Values estimated by a neural network for known or invented materials

ML-r²SCAN+rVV10 on a learned potential's paths run on SnCd2As4 [#62], migration of the Sn interstitial, ion charge: 3, path: the easiest finished: migration barrier = 0.51 eV
ML-r²SCAN on a learned potential's paths run on FeTaGe [#62], migration of the Fe interstitial, path: the easiest finished: migration barrier = 0.96 eV
ML-r²SCAN+rVV10 on a learned potential's paths run on Al4Sb3P [#215], Al vacancy migration, ion charge: 3, path: the easiest finished: migration barrier = 1.53 eV
ML-HSE06 on a learned potential's paths run on C4H8BNaO4 [#15], O vacancy migration, ion charge: -2, path: the easiest finished: migration barrier = 0.99 eV
ML-r²SCAN on a learned potential's paths run on BiAs3O9 [#11], migration of the Bi interstitial, ion charge: 3, path: the easiest finished: migration barrier = 1.22 eV
ML-HSE06 on a learned potential's paths run on LuYO3 [#62], Y vacancy migration, ion charge: 3, path: the easiest finished: migration barrier = 2.97 eV
ML-r²SCAN on a learned potential's paths run on Hf2Ti2FeRh [I4/m], Ti migration by the interstitial mechanism, path: the easiest finished: migration barrier = 0.48 eV
ML-HSE06 on a learned potential's paths run on lanthanum arsenate [#141], La vacancy migration, ion charge: 3, path: the easiest finished: migration barrier = 1.96 eV
ML-r²SCAN on a learned potential's paths run on IrSbSe [P213], Se migration by the vacancy mechanism, charge: -2, path: the easiest finished: migration barrier = 3.28 eV
ML-r²SCAN+rVV10 on a learned potential's paths run on SnCuCaSbP [#74], Ca vacancy migration, path: the easiest finished: migration barrier = 1.26 eV
ML-r²SCAN on a learned potential's paths run on Al3Cd2In3As10 [P-4m2], Al migration by the interstitial mechanism, charge: 3, path: the easiest finished: migration barrier = 0.98 eV
ML-r²SCAN on a learned potential's paths run on HgSrSi [#186], Sr vacancy migration, path: the easiest finished: migration barrier = 1.43 eV